Approximate values from a learned model for real and hypothetical materials (not calculations).

Compound & Functional & Remark & Formation energy [eV atom⁻¹] \\
\hline
a-Si$_{0.49}$Sc$_{0.3}$Sr$_{0.21}$O$_{1.64}$ & ML-r2SCAN & a learned potential made the glass & -3.27 \\